Machine-learning estimates, not calculations

| Crystal | Functional | Remark | Work of separation [J/m²] |
|---|---|---|---|
| trigonal CaZn₂P₂(0001)/rhombohedral TlErS₂(0001) stack | estimated r2SCAN+rVV10 | - | 0.33 |
| trigonal V₆C₅(0001)/rock-salt ThSe(100) stack | estimated r2SCAN+rVV10 | - | 2.87 |
| orthorhombic Zr₂Se(100)/cubic HfO₂(110) stack | estimated r2SCAN+rVV10 | this method failed a lab check: work of separation | 1.52 |
| hcp Os(10-11)/antifluorite K₂Te(111) stack | estimated r2SCAN+rVV10 | this method failed a lab check: work of separation | 1.02 |
| α-MoB(001)/tetragonal SrGa₄(112) stack | estimated r2SCAN+rVV10 | - | 2.57 |
| W(110)/anti-CdI2-type Ta₂C(01−12) | estimated r2SCAN+rVV10 | this method has passed no lab check, and failed one on pairs that react | 4.33 |
| orthorhombic Cu₃Ge(100)/perovskite Ti₃AlC(111) stack | estimated r2SCAN+rVV10 | - | 3.39 |
| cubic La(100)/cubic SrTl(100) stack | estimated r2SCAN+rVV10 | - | 1.91 |
| cubic Fe(110)/zinc-blende ZnTe(110) stack | estimated r2SCAN+rVV10 | this method failed a lab check: work of separation | 1.68 |
| Fddd TiSi2(001) on I41/amd BaCu2O2(001) | estimated r2SCAN+rVV10 | this method failed a lab check: work of separation | 2.03 |
| Pm-3m NbO(100) on I4/mmm Na2HgO2(001) | estimated r2SCAN+rVV10 | this method failed a lab check: work of separation | 3.63 |
| monoclinic CuAl(001)/fcc Ni(100) stack | estimated r2SCAN+rVV10 | - | 3.99 |
| orthorhombic Ca₂Sn(100)/triclinic Ca₂V₂O₇(100) stack | estimated r2SCAN+rVV10 | - | 1.4 |
| Pb(001)/Ta-terminated CuAl2-type Ta₂B(001) | estimated r2SCAN+rVV10 | this method has passed no lab check, and failed one on pairs that react | 2.44 |
| monoclinic Ga₄GeO₈(001)/rhombohedral AlF₃(01-12) stack | estimated r2SCAN+rVV10 | - | 0.87 |
| orthorhombic FeAl₃Si₂(001)/rock-salt LiF(100) stack | estimated r2SCAN+rVV10 | this method failed a lab check: work of separation | 0.58 |
| Pmmn Ag3Sn(021) on Pm-3m TiRe(110) | estimated r2SCAN+rVV10 | - | 3.19 |
| tetragonal CuAu(101)/WC-type MoP(10-10) stack | estimated r2SCAN+rVV10 | - | 2.35 |
| P63/mmc Hf(10-10) on P2/c ScNbO4(010) | estimated r2SCAN+rVV10 | this method failed a lab check: work of separation | 2.38 |
| Im-3m Mo(110) on I41/amd TiO2(112) | estimated r2SCAN+rVV10 | this method failed a lab check: work of separation | 1.93 |
| P-4m2 InGaAs2(100) [zincblende (110)] on P-3m1 BaMg2Bi2(0001) | estimated r2SCAN+rVV10 | - | 0.79 |
| perovskite YScO₃(110)/rhombohedral ZnPdF₆(01-12) stack | estimated r2SCAN+rVV10 | - | 1.53 |
| tetragonal Nb₅Ge₃(101)/rhombohedral PdCoO₂(0001) stack | estimated r2SCAN+rVV10 | - | 4.98 |
| hexagonal Co(10-11)/rhombohedral KLaTe₂(10-14) stack | estimated r2SCAN+rVV10 | this method failed a lab check: work of separation | 1.4 |